Approximate values: calculated results with some random noise added.

Within approximate r2SCAN meta-GGA, the segregation energy from bulk Si for interstitial oxygen at the interface of GaP grown on (001)-oriented silicon (1.69·10¹⁴ at./cm²) comes to -0.20 eV.
Result for Re migration by the vacancy mechanism in Pt (Fm-3m, fcc, on Pt's site, paired with a vacancy of Pt), approximate r2SCAN meta-GGA level, solute–vacancy binding energy Eb (Eb > 0 for attraction): 0.15 eV.
For germanium substituted for gallium or indium at the interface between In0.5Ga0.5As and the InP(001) substrate (1.43·10¹⁴ at./cm²), the ΔE for solute transfer (bulk InP → bulk In0.5Ga0.5As) expected from approximate HSE06 hybrid DFT is -0.24 eV.
If approximate HSE06 hybrid DFT is used for a Ti vacancy next to a La atom occupying a Sr lattice site in tetragonal TiSrO3 (No. 140) (remark: sensitive to the host's soft mode; the perfect host can distort, which the reference lacks; La_Sr–v_Ti can rearrange into a lower defect), the resulting metastable E_CBM - E(−2/−3) is 2.95 eV.
Using approximate HSE06 hybrid DFT, we find that the segregation energy E_seg from the Al0.25Ga0.75As interior for Te in place of As at the interface of Al0.25Ga0.75As on GaAs(001) (1.56×10¹⁴ per cm²) is about 0.0 eV.
Approximate HSE06 + spin-orbit coupling | Se for Si in the film (site 13, with 6 Ti and 1 Si as neighbours) at a contact of amorphous Ti0.50Si0.50 on Si, sample 8 | energy of segregation from the bulk | about -1.76 eV
According to approximate HSE06 hybrid DFT, the metastable E_CBM - E(0/−1) for Li in an interstitial position next to a N atom occupying an As lattice site in GaAs (remark: the host may rearrange around N_As–Li_i(-1)) equals about 0.28 eV.
For the metastable E(+3/+2) - E_VBM for a F atom occupying an O lattice site next to a C atom occupying an O lattice site in ZrHfO4 (No. 7, ordered alloy structure), the approximate HSE06 hybrid DFT value is about 3.08 eV.
Approximate HSE06 hybrid DFT | InAs on GaSb(001) with Cu incorporated interstitially at the interface (1.33·10¹⁴ at./cm²) | ΔE for solute transfer (bulk GaSb → bulk InAs) | -0.18 eV
If approximate HSE06 hybrid DFT is used for a Hf vacancy next to a Zr atom occupying a Hf lattice site in polar orthorhombic HfO2 (No. 29) (remark: Zr_Hf–v_Hf(-4) may not be converged; Zr_Hf–v_Hf can rearrange into a lower defect; v_Hf(-4) may not be converged; v_Hf can rearrange into a lower defect), the resulting complex binding energy for Fermi energy at mid-gap (positive means attraction) is -0.31 eV.
Our approximate PBE0 estimate of the complex binding energy for (C_O–F_O)[+2] formed from C_O[+1] + F_O[+1] (positive means attraction) for a F atom occupying an O lattice site next to a C atom occupying an O lattice site in alpha-Al2O3 (No. 167) is about 0.1 eV.
For S on P's site next to Sn on In's site in zinc-blende InP (F-43m), approximate HSE06 hybrid DFT gives the E(+2/0) - E_VBM as about 1.0 eV.
